Estimates, from a fitted model

Columns: ML-estimated thermal conductivity [W/(m K)]; ML-estimated T_m [kelvins]; ML-estimated enthalpy of formation ΔH_f [eV/atom]; ML-estimated shear modulus μ [GPa]
Hg(HO)2 | 2.55, 556, -0.75, 11.0
Al₃Mg₄ErO₁₀ | 3.90, 1962, -3.36, 91
InSnS3 | 1.12, 1025, -0.60, 18.1
Bi₂Mn₂Te₅ | 1.41, 1033, -0.32, 17.3
Ga₂Ca₅Sb₆ | 1.38, 1291, -0.85, 25.2
Bi₁₀AgEuSr₃ | 5.3, 936, -0.54, 16.1
Sc₁.₉₇Y₀.₀₃O₃ | 12.0, 2660, -3.97, 89
Cu₀.₆₈Ag₀.₂₄Tl₀.₀₆InTe₂ | 1.42, 975, -0.32, 17.2
Ag₂ZnGeSe₄ | 0.59, 1082, -0.39, 16.9
Cd₂Si | 7.4, 854, 0.02, 33.3
Zn11Cd6Sb12 (C2/m) | 2.21, 811, -0.10, 18.9
B₂Pb₂S₄.₉₅O₀.₀₅ | 0.94, 1023, -0.53, 16.1
Ga₆Cd₃Al₂Li₂Te₁₆ | 1.32, 1046, -0.56, 16.4
KBiSO | 1.10, 1018, -1.17, 18.8
TbAgSn | 3.11, 1619, -0.61, 43.3
Ba₀.₁₃Sr₀.₈₇SnSe₃ | 0.56, 1089, -1.18, 17.8